{"formula": "GaTaOF4", "sg": "Fdd2, no. 43", "xc": "ML-r2SCAN+U", "hole density of states mass [m_e]": 4.1}
{"formula": "ordered CsI0.2Cl0.8", "sg": "Immm, no. 71", "xc": "ML-r2SCAN+rVV10", "hole density of states mass [m_e]": 5.6}
{"formula": "C14H32B2NiO18", "sg": "P-1", "xc": "ML-r2SCAN+rVV10", "hole density of states mass [m_e]": 8.3}
{"formula": "Ra2BiTaO6", "sg": "Fm-3m, no. 225", "xc": "ML-r²SCAN", "hole density of states mass [m_e]": 0.82}
{"formula": "BiNiIO6", "sg": "P-31c", "xc": "ML-r2SCAN+U", "hole density of states mass [m_e]": 2.42}
{"formula": "Tl2RbSn2F7", "sg": "C2/m, no. 12", "xc": "ML-r²SCAN", "hole density of states mass [m_e]": 3.70}
{"formula": "Rb2Mn(OH)6", "sg": "P-4", "xc": "ML-r2SCAN+U", "hole density of states mass [m_e]": 19.6}
{"formula": "Zn3BeSe4", "sg": "I-42m, no. 121", "xc": "ML-r²SCAN", "hole density of states mass [m_e]": 1.48}
{"formula": "ZnFe2Mo2O8", "sg": "Pm-3n, no. 223", "xc": "ML-r2SCAN+U", "hole density of states mass [m_e]": 11.0}
{"formula": "InPuH5", "sg": "P21/c, no. 14", "xc": "ML-r²SCAN", "hole density of states mass [m_e]": 4.7}
{"formula": "BiLaCrO6", "sg": "C2, no. 5", "xc": "ML-r²SCAN", "hole density of states mass [m_e]": 5.5}
{"formula": "In2CrN4", "sg": "P21/m", "xc": "ML-r²SCAN", "hole density of states mass [m_e]": 2.31}
{"formula": "KLaTe4", "sg": "P4/nbm, no. 125", "xc": "ML-r2SCAN+rVV10", "hole density of states mass [m_e]": 1.01}
{"formula": "Ba2Be2ThO6", "sg": "C2/m, no. 12", "xc": "ML-r²SCAN", "hole density of states mass [m_e]": 4.2}
{"formula": "Cs2PdBrCl5", "sg": "I4mm, no. 107", "xc": "ML-r2SCAN+rVV10", "hole density of states mass [m_e]": 5.7}
{"formula": "NdAlGe2O7", "sg": "P21/c, no. 14", "xc": "ML-r2SCAN+rVV10", "hole density of states mass [m_e]": 6.5}
{"formula": "Cs2PbZnO4", "sg": "Pc, no. 7", "xc": "ML-r²SCAN", "hole density of states mass [m_e]": 6.9}
{"formula": "Er3AlS6", "sg": "Cmc21, no. 36", "xc": "ML-r²SCAN", "hole density of states mass [m_e]": 1.68}
{"formula": "Y2AlVO8", "sg": "F222, no. 22", "xc": "ML-r2SCAN+U", "hole density of states mass [m_e]": 5.3}
{"formula": "YSiO2N", "sg": "C2/c, no. 15", "xc": "ML-r²SCAN", "hole density of states mass [m_e]": 5.3}
{"formula": "FrBrF6", "sg": "R-3", "xc": "ML-r²SCAN", "hole density of states mass [m_e]": 18.9}
{"formula": "BeSe2O6F2", "sg": "P-3, no. 147", "xc": "ML-r2SCAN+rVV10", "hole density of states mass [m_e]": 14.6}
{"formula": "K13V3Pt2Se3O13", "sg": "P2/m, no. 10", "xc": "ML-r2SCAN+rVV10", "hole density of states mass [m_e]": 12.0}
{"formula": "KLi3B4O8", "sg": "R-3", "xc": "ML-r²SCAN", "hole density of states mass [m_e]": 13.7}
{"formula": "ReB26N27", "sg": "Cm, no. 8", "xc": "ML-r2SCAN+rVV10", "hole density of states mass [m_e]": 5.2}
{"formula": "TiPdCO6", "sg": "P-1, no. 2", "xc": "ML-r2SCAN+rVV10", "hole density of states mass [m_e]": 6.4}
{"formula": "InCo2Cr3S8", "sg": "C2/m, no. 12", "xc": "ML-r²SCAN", "hole density of states mass [m_e]": 2.45}
{"formula": "NaLiLa4Sb6O22", "sg": "P63mc", "xc": "ML-r²SCAN", "hole density of states mass [m_e]": 9.8}
{"formula": "NbCdSi4I2", "sg": "Cmc21, no. 36", "xc": "ML-r2SCAN+rVV10", "hole density of states mass [m_e]": 2.19}
{"formula": "BaMg5Te6", "sg": "C2/m, no. 12", "xc": "ML-r2SCAN+rVV10", "hole density of states mass [m_e]": 1.10}
{"formula": "C18H28Br2", "sg": "P21/c", "xc": "ML-r2SCAN+rVV10", "hole density of states mass [m_e]": 8.2}
{"formula": "BaMg(SeO4)2", "sg": "R-3, no. 148", "xc": "ML-r²SCAN", "hole density of states mass [m_e]": 8.7}